Machine-learning estimates for known or invented materials.

ML-DFT-r2SCAN run on BaLaSe3 (P212121) finished: mean lattice thermal conductivity with one isotope of each element at 300 K by the Boltzmann equation in r2SCAN = 0.82 W/(m K)
ML-DFT-r2SCAN run on RbNaCaSiS4 (No. 24) finished: mean lattice thermal conductivity with one isotope of each element at 300 K by the Boltzmann equation in r2SCAN = 1.28 W/(m K)